Estimates for ideal, clean interfaces

At the ML-r2SCAN+rVV10 level, hexagonal WC(10-10)/tetragonal InGaAs2(001) [zincblende (100)] (remark: this method failed a lab check: work of separation) shows an ideal work of separation of 1.73 J m⁻². According to ML-r2SCAN+rVV10, cubic YZn(100)/cubic LaSn3(110) has an ideal work of separation of 2.42 J m⁻².